Estimated by a model fitted to DFT

Q: What does estimated HSE06 give for the 1NN complex of one Li atom in place of a host Al atom with the As_O substitutional defect in rhombohedral perovskite LaAlO3?
A: The charge-conserving binding energy for As_O(+1) + Li_Al(-2) → As_O–Li_Al(-1) is 1.04 eV.